According to ML-r2SCAN meta-GGA, a neutral vacant Mo site (Va_Mo) in C₈HoMo₁₅ [P1] (Mo-rich conditions) has an E_f of 1.89 eV.
At the ML-r2SCAN meta-GGA level, a neutral vacant O site (Va_O) in C₆H₈N₂O₂S [P1̄] (O-rich conditions) shows an E_f of 2.31 eV.
At the ML-r2SCAN meta-GGA level, a neutral vacant F site (Va_F) in FO₄₇Si₂₃Tc [P1] (F-rich conditions) shows an E_f of 5.48 eV.
At the ML-r2SCAN meta-GGA level, a neutral vacant W site (Va_W) in AgFeO₈W₂ [P2/c] (W-rich conditions) shows an E_f of 12.07 eV.